Properties predicted by machine learning for possibly hypothetical materials.

Calculations on a cubic Ta<sub>3</sub>Al<sub>2</sub>C(100)/TiO<sub>2</sub>(100) [P4<sub>2</sub>/mnm] stack with ML-r²SCAN+rVV10 with HSE06 band edges (remark: this method failed a lab check) yield an electron barrier of 0.50 eV. Calculations on a cubic LaS(100)/monoclinic TiS<sub>3</sub>(001) stack with ML-r²SCAN+rVV10 with HSE06 band edges (remark: this method failed a lab check) yield an electron barrier of 0.22 eV. With ML-r²SCAN+rVV10 with HSE06 band edges, we obtain for P42/mnm TaO2(100) on Fd-3m ZnAl2O4(110) (remark: this method failed a lab check) an electron barrier of 2.11 eV. With ML-r²SCAN+rVV10 with HSE06 band edges, we obtain for an A15 Nb<sub>3</sub>Au(100)/monoclinic InGa<sub>3</sub>N<sub>4</sub>(010) [wurtzite (11-20)] stack (remark: this method failed a lab check) an electron barrier of 0.25 eV. Calculations on a fcc Au(111)/ScCaP(110) [F-43m] stack with ML-r²SCAN+rVV10 with HSE06 band edges (remark: this method failed a lab check) yield an electron barrier of 0.70 eV. Calculations on a bcc Mo(110)/InSe(0001) [P-6m2] stack with ML-r²SCAN+rVV10 with HSE06 band edges (remark: this method failed a lab check) yield an electron barrier of 0.56 eV. Calculations on a cubic PdCu<sub>3</sub>(110)/LaF<sub>3</sub>(01-12) [R-3c] stack with ML-r²SCAN+rVV10 with HSE06 band edges (remark: this method failed a lab check) yield an electron barrier of 3.31 eV. With ML-r²SCAN+rVV10 with HSE06 band edges, we obtain for I4/mmm ZrH2(101) on P21/c Ba2TiO4(10-1) (remark: this method failed a lab check) an electron barrier of 1.57 eV. Calculations on a cubic NiAl(110)/tetragonal CdGeAs<sub>2</sub>(100) stack with ML-r²SCAN+rVV10 with HSE06 band edges (remark: this method failed a lab check) yield an electron barrier of 0.13 eV. With ML-r²SCAN+rVV10 with HSE06 band edges, we obtain for a hexagonal NbN(10-10)/PbFCl-type NdOCl(001) stack (remark: this method failed a lab check; 4f levels left out) an electron barrier of 3.67 eV. Calculations on P63/mmc Zr2InN(0001) on F-43m BP(110) with ML-r²SCAN+rVV10 with HSE06 band edges (remark: this method failed a lab check) yield an electron barrier of 1.08 eV. Calculations on a cubic CoSi<sub>2</sub>(111)/λ-LaBO<sub>3</sub>(100) stack, lattice match 4 with ML-r²SCAN+rVV10 with HSE06 band edges (remark: this method failed a lab check) yield an electron barrier of 2.58 eV. Calculations on Pm-3m HoTl(110) on Fd-3m MgSc2S4(110) with ML-r²SCAN+rVV10 with HSE06 band edges (remark: this method failed a lab check; 4f levels left out) yield an electron barrier of 0.06 eV. Calculations on an orthorhombic Y<sub>3</sub>Ge<sub>5</sub>(011)/cubic GaP(110) stack with ML-r²SCAN+rVV10 with HSE06 band edges (remark: this method failed a lab check) yield an electron barrier of 1.26 eV. Calculations on a hexagonal WN(10-10)/rhombohedral BaNiF<sub>6</sub>(11-20) stack with ML-r²SCAN+rVV10 with HSE06 band edges (remark: this method failed a lab check) yield an electron barrier of 0.52 eV. With ML-r²SCAN+rVV10 with HSE06 band edges, we obtain for P63/mmc Ti(10-11) on P-1 CaGe2O5(010) (remark: this method failed a lab check) an electron barrier of 0.49 eV. With ML-r²SCAN+rVV10 with HSE06 band edges, we obtain for a face-centered cubic Ag(100)/orthorhombic AlTaO<sub>4</sub>(010) stack (remark: this method failed a lab check) an electron barrier of 1.39 eV. With ML-r²SCAN+rVV10 with HSE06 band edges, we obtain for a hexagonal NbSe<sub>2</sub>(0001)/perovskite NdScO<sub>3</sub>(100) stack (remark: this method failed a lab check; 4f levels left out) an electron barrier of 4.49 eV. Calculations on a marcasite-type NiSb<sub>2</sub>(010)/hexagonal WSe<sub>2</sub>(0001) stack with ML-r²SCAN+rVV10 with HSE06 band edges (remark: this method failed a lab check) yield an electron barrier of 0.87 eV. With ML-r²SCAN+rVV10 with HSE06 band edges, we obtain for Fm-3m ThN(100) on P4/nmm LaCuOSe(100) (remark: this method failed a lab check) an electron barrier of 0.66 eV. With ML-r²SCAN+rVV10 with HSE06 band edges, we obtain for a tetragonal YSi<sub>2</sub>(001)/cubic Mg<sub>2</sub>Sn(111) stack (remark: this method failed a lab check) an electron barrier of 0.19 eV. Calculations on a fcc Pd(111)/tetragonal ScVO<sub>4</sub>(101) stack with ML-r²SCAN+rVV10 with HSE06 band edges (remark: this method failed a lab check) yield an electron barrier of 1.09 eV. Calculations on a CrB-type NiB(110)/wurtz-kesterite Ag<sub>2</sub>ZnSiS<sub>4</sub>(010) stack with ML-r²SCAN+rVV10 with HSE06 band edges (remark: this method failed a lab check) yield an electron barrier of 1.55 eV. With ML-r²SCAN+rVV10 with HSE06 band edges, we obtain for Pnma Ni2Si(001) on Pmn21 AgCd2GaS4(100), fit 2 (remark: this method failed a lab check) an electron barrier of 0.61 eV.